Machine-learning estimates, not calculations

Crystal & Theory & Work of separation [J/m²] \\
\hline
rhodium(100) with a silicon ditelluride (0001) overlayer & estimated r2SCAN+rVV10 & 2.7 \\
cadmium(10$\bar{1}$1) with a cubic lanthanum(110) overlayer & estimated r2SCAN+rVV10 & 2.15 \\